{"formula": "monoclinic Ag₂CdSiSe₃S", "sg": "Cm", "case": "Si-site P (P_Si)", "xc": "an ML model of the study of a defect (r²SCAN+rVV10, against HSE06's band edges)", "remark": "further charges may be stable", "defect formation energy for a midgap Fermi level, minimized over the allowed atomic chemical potentials [eV]": 0.96}
{"formula": "P4/mmm CuAu(101) on P63mc Ru7B3(0001)", "xc": "ML-r²SCAN+rVV10", "remark": "this method failed a lab check", "work of separation W_sep [J/m^2]": 3.60}
{"formula": "Cs2BaNb2O7", "sg": "Fmm2", "xc": "ML-r²SCAN+U", "hole effective mass [m0]": 3.7}
{"formula": "monoclinic SrCeCu₂O₄", "sg": "C2/m", "xc": "ML-HSE06", "estimated Eg [eV]": 2.77}
{"formula": "Y₃Os on top of Al₂O₃", "xc": "ML-r2SCAN", "remark": "a learned potential made the glass; this method failed a lab check", "eWF [eV]": 3.36}
{"formula": "tetragonal CuAg₂ZrF₈", "sg": "I-4", "xc": "ML-r2SCAN", "static relative permittivity": 12.6}
{"formula": "rhombohedral EuSn₃I₈", "sg": "R-3m", "xc": "ML-GW (G₀W₀@r²SCAN)", "estimated Eg [eV]": 1.71}
{"formula": "Ni(111) on VB(111) (CrB structure)", "xc": "ML-r²SCAN+rVV10", "remark": "this method failed a lab check", "work of separation W_sep [J/m^2]": 4.89}
{"formula": "R-3m Bi₂GeTe₄(0001)/F-43m GaP(110) interface", "xc": "ML-r²SCAN+rVV10 with HSE06 band edges", "barrier height for holes going from Bi₂GeTe₄ to GaP [eV]": 0.18}
{"formula": "hexagonal Na₅LiAg₆Ir₃Br₂₆", "sg": "P6₃/mmc", "xc": "ML-r²SCAN+rVV10", "E_f [eV atom⁻¹]": -0.76}
{"formula": "orthorhombic CoNbS₄", "sg": "Pmn2₁", "xc": "ML-HSE06", "estimated Eg [eV]": 0.43}
{"formula": "amorphous SiO2/HfO2 with an oxide layer of 75% Sn and 25% Be", "xc": "ML-r2SCAN", "remark": "a learned potential made the glass; this method failed a lab check; the HfO2 is largely crystalline", "change in threshold voltage [V]": 0.003}